| Crystal | Symmetry | Theory | Index of refraction for c-polarized light (589 nm) |
|---|---|---|---|
| Ga20As12Se9S3 | #148 | ML-r2SCAN+rVV10 shifted to the HSE06 gap | 3.27 |